Surrogate-model predictions

{"formula": "zinc-blende indium phosphide", "sg": "F-43m", "case": "interstitial sulfur diffusion, q=+2", "xc": "ML-predicted DFT (r2SCAN)", "migration barrier [eV]": 1.21}
{"formula": "B1 magnesium oxide", "case": "Na_{i}-P_{O} complex", "xc": "estimated hybrid DFT (HSE06)", "remark": "shallow levels aren't counted", "ε(4+/2+) − Ev [eV]": 0.76}
{"formula": "wurtzite aluminum nitride", "case": "Cr_{i}-As_{N} complex", "xc": "ML-hybrid DFT (HSE06)", "Eb (positive if bound) for As_{N}^{×} + Cr_{i}^{×} -> (As_{N}-Cr_{i})^{×} [eV]": 0.54}
{"formula": "alpha-quartz germanium dioxide", "case": "Si_{O}-Mg_{Ge} complex", "xc": "ML-predicted hybrid DFT (HSE06)", "remark": "shallow levels aren't counted", "ε(4+/3+) − Ev [eV]": 1.75}
{"formula": "HZO (HfZrO4)", "sg": "Pc", "case": "Mn_{Hf}-Mg_{Hf} complex, compositionally ordered alloy", "xc": "ML-hybrid DFT (HSE06)", "Eb (positive if bound) for Mg_{Hf}′′ + Mn_{Hf}′′ -> (Mg_{Hf}-Mn_{Hf})′′′′ [eV]": -0.51}
{"formula": "alpha-alumina", "case": "Re_{Al}-K_{Al} complex", "xc": "surrogate hybrid DFT (HSE06)", "remark": "shallow levels aren't counted", "Ec − ε(2-/3-) [eV]": 0.74}
{"formula": "zinc-blende aluminum arsenide", "sg": "F-43m", "case": "Hf_{Al}-B_{Al} complex", "xc": "ML-estimated hybrid DFT (HSE06)", "Eb (positive if bound) for EF at midgap [eV]": 0.08}
{"formula": "baddeleyite-type hafnium oxide", "case": "F_{i}-Be_{i} complex", "xc": "ML-hybrid DFT (HSE06)", "Eb (positive if bound) for neutral defects [eV]": 3.32}
{"formula": "GaN", "sg": "P63mc", "case": "Ag migration by the interstitial mechanism, wurtzite, charge +1", "xc": "ML-DFT (r2SCAN)", "migration barrier [eV]": 0.75}
{"formula": "zinc-blende GaP", "sg": "F-43m", "case": "Sc on Ga's site next to Se on P's site", "xc": "ML-predicted hybrid DFT (HSE06)", "Eb (positive if bound) for Sc_{Ga}^{×} + Se_{P}^{•} -> (Sc_{Ga}-Se_{P})^{•} [eV]": 0.15}
{"formula": "alpha-quartz SiO2", "sg": "P3221", "case": "Hf on Si's site next to interstitial vanadium (V, which isn't a vacancy)", "xc": "surrogate hybrid DFT (HSE06)", "Eb (positive if bound) for EF at the CBM [eV]": 1.02}
{"formula": "ceria (CeO2)", "case": "Ce_{i}-Si_{Ce} complex", "xc": "ML-predicted hybrid DFT (HSE06)", "Eb (positive if bound) for neutral defects [eV]": 1.52}
{"formula": "zircon-type ZrSiO4", "sg": "I4_1/amd", "case": "interstitial zinc diffusion, q=+2", "xc": "ML-DFT (r2SCAN)", "migration barrier [eV]": 0.12}
{"formula": "diamond cubic silicon", "case": "Na_{i}-P_{Si} complex", "xc": "ML-predicted hybrid DFT (HSE06)", "Eb (positive if bound) for EF at the CBM [eV]": 0.07}
{"formula": "beta-gallium oxide", "sg": "C2/m", "case": "Hf_{Ga}-Hf_{Ga} complex", "xc": "ML-estimated hybrid DFT (HSE06)", "Eb (positive if bound) for Hf_{Ga}^{•} + Hf_{Ga}^{•} -> (Hf_{Ga}-Hf_{Ga})^{••} [eV]": -0.32}
{"formula": "tetragonal strontium titanate", "sg": "I4/mcm", "case": "interstitial nickel diffusion, q=+1", "xc": "estimated DFT (r2SCAN)", "migration barrier [eV]": 1.66}
{"formula": "4H-silicon carbide", "case": "Zn_{Si}-N_{C} complex", "xc": "ML-estimated hybrid DFT (HSE06)", "Eb (positive if bound) for EF at midgap [eV]": 1.81}
{"formula": "m-zirconia", "case": "Na_{i}-Ge_{Zr} complex", "xc": "ML-estimated hybrid DFT (HSE06)", "Eb (positive if bound) for neutral defects [eV]": 1.82}
{"formula": "diamond-cubic germanium", "sg": "Fd-3m", "case": "Fe_{i}-Be_{i} complex", "xc": "estimated hybrid DFT (HSE06)", "remark": "shallow levels aren't counted", "ε(1+/0) − Ev [eV]": 0.55}
{"formula": "A-type lanthanum oxide", "case": "Sr_{La}-P_{La} complex", "xc": "ML-predicted hybrid DFT (HSE06)", "Eb (positive if bound) for neutral defects [eV]": 2.95}
{"formula": "zinc-blende SiGe", "sg": "F-43m", "case": "Ni_{i}-Ga_{Si} complex, compositionally ordered alloy", "xc": "estimated hybrid DFT (HSE06)", "remark": "shallow levels aren't counted", "Ec − ε(1+/0) [eV]": 1.04}
{"formula": "diamond-cubic carbon", "sg": "Fd-3m", "case": "chlorine–vacancy pair moving on the carbon sublattice, q=-1", "xc": "ML-estimated hybrid DFT (HSE06)", "migration barrier [eV]": 7.22}
{"formula": "tetragonal tin monoxide", "sg": "P4/nmm", "case": "interstitial tungsten diffusion, q=+1", "xc": "surrogate DFT (r2SCAN)", "migration barrier [eV]": 1.15}
{"formula": "orthorhombic disilicon dinitride oxide", "sg": "Cmc2_1", "case": "interstitial iodine diffusion, q=+1", "xc": "ML-DFT (r2SCAN)", "migration barrier [eV]": 0.63}
{"formula": "bixbyite scandium oxide", "sg": "Ia-3", "case": "interstitial antimony diffusion, q=+5", "xc": "estimated DFT (r2SCAN)", "migration barrier [eV]": 2.41}
{"formula": "fluorite-type calcium fluoride", "sg": "Fm-3m", "case": "interstitial antimony diffusion, q=+1", "xc": "ML-estimated DFT (r2SCAN)", "migration barrier [eV]": 1.15}
{"formula": "Si3N4", "sg": "P63/m", "case": "Au migration by the interstitial mechanism, β-phase, charge 0", "xc": "ML-predicted DFT (r2SCAN)", "migration barrier [eV]": 0.24}
{"formula": "CuAu-I ordered InGaAs2", "sg": "P-4m2", "case": "vacancy of As next to interstitial Li, an ordered alloy", "xc": "estimated hybrid DFT (HSE06)", "Eb (positive if bound) for EF at the VBM [eV]": -0.01}
{"formula": "rutile TiO2", "sg": "P42/mnm", "case": "S on O's site next to a vacancy of Ti", "xc": "estimated hybrid DFT (HSE06)", "remark": "shallow levels aren't counted", "ε(2-/4-) − Ev [eV]": 1.99}
{"formula": "HfSiO4", "sg": "I41/amd", "case": "Na on Hf's site next to interstitial vanadium (V, which isn't a vacancy)", "xc": "surrogate hybrid DFT (HSE06)", "remark": "shallow levels aren't counted", "ε(1-/2-) − Ev [eV]": 4.87}
{"formula": "zinc-blende ZnS", "sg": "F-43m", "case": "interstitial zirconium diffusion, q=+3", "xc": "estimated DFT (r2SCAN)", "migration barrier [eV]": 1.42}
{"formula": "rhombohedral lanthanum aluminate", "sg": "R-3c", "case": "interstitial hydrogen diffusion, q=-1", "xc": "surrogate DFT (r2SCAN)", "migration barrier [eV]": 0.94}